Formula, Space group, Case, Functional, Remark, Result
Ge3N4, No. 227, antisite N on the Ge sublattice, ML-r2SCAN with HSE06 band edges, further charges may be stable, donor level (0/+) above Ev 1.6 eV
GaCs2RbBr6, No. 146, -, ML-r2SCAN+rVV10, -, conduction-band effective mass 0.8 m_e
RbBrClF, No. 160, -, ML-r2SCAN+rVV10, -, hole eff. mass 3.1 m_e
Pt(001)–PbF2(111) interface, -, -, ML-r2SCAN+rVV10, this method failed a lab check, work of separation (WoS) 0.8 J/m2